Machine-learning estimates, not calculations

ML-HSE06 gives N on O's site next to a vacancy of Hf in HfZrO4 (space group Pc) (an ordered alloy) a fixed-charge binding energy for N_O(-1) + v_Hf(-1) → N_O–v_Hf(-2) of 2.58 eV.
ML-predicted HSE06 predicts that W on Sn's site next to interstitial Na in rutile SnO2 has a binding energy (positive if they attract) (Fermi level at the valence band's top) of -0.62 eV.
ML-estimated HSE06 gives the Ga_Si substitutional defect and Bi substituting for Si side by side in 4H-SiC a fixed-charge binding energy (q = -2) of -0.34 eV.
estimated HSE06 gives Ag on Y's site next to interstitial Mn in bixbyite Y2O3 a binding energy when E_F lies at mid-gap of 1.92 eV.
ML-predicted HSE06 predicts that a C_i interstitial beside a P atom occupying a N site in sinoite (Si2N2O) has a binding energy (positive if they attract) (P_N(0) + C_i(0) → P_N–C_i(0)) of 0.97 eV.
estimated HSE06 predicts that a complex of Be at a site normally held by Al and the As_N substitutional defect at nearest-neighbour separation in wurtzite AlN has a binding energy (positive if they attract) (Fermi level at mid-gap) of 0.61 eV.
estimated HSE06 gives a complex of an As atom occupying a Si site and a Sn atom occupying a Si site in SiGe, ordered as zinc blende (the real alloy is random) a binding energy in the neutral charge state of 0.01 eV.
ML-DFT-HSE06 predicts that the vanadium interstitial complexed with Ge at the Ga position in β-gallia has a pairing energy ((Ge_{Ga}-vanadium_{i})^3+ from Ge_{Ga}^+ + vanadium_{i}^2+, energy released on pairing) of -0.79 eV.
surrogate HSE06 gives the S_O substitutional defect in the first coordination shell of one H atom in an interstitial position in monoclinic ZrO2 a complex binding energy, S_O(+2) + H_i(+1) → S_O–H_i(+3) of 0 eV.
estimated HSE06 gives the nearest-neighbour configuration of a single Mg atom replacing Si and the Li_i defect in silicon a binding energy (Fermi level at the valence band's top) of 0.44 eV.
ML-estimated HSE06 predicts that Ga on O's site next to interstitial C in α-quartz SiO2 has a binding energy of the neutral pair of 3.6 eV.
ML-HSE06 predicts that a complex of Cu at a Ga site and substitutional Ti on the Ga sublattice in zinc-blende GaAs has an energy gain upon Cu_Ga(-2) + Ti_Ga(0) → Cu_Ga–Ti_Ga(-2) of 0.1 eV.
ML-estimated HSE06 predicts that the first-neighbour pair formed by the Si-on-C substitution and the Cl interstitial in diamond has a binding energy (positive if they attract) (Fermi level at mid-gap) of 0.32 eV.
surrogate HSE06 gives a single H interstitial as a nearest neighbour of Ga on the P sublattice in zinc-blende InP a charge-conserving binding energy for Ga_P(-2) + H_i(+1) → Ga_P–H_i(-1) of 1.37 eV.
surrogate HSE06 gives Sn on Al's site next to interstitial Li in α-Al2O3 a binding energy of the pair in charge state +2 of -0.36 eV.
ML-predicted HSE06 predicts that the Te_S-K_i complex in 2H-WS2 (space group P63/mmc) has a complex binding energy with E_F at the valence band's top of -0.01 eV.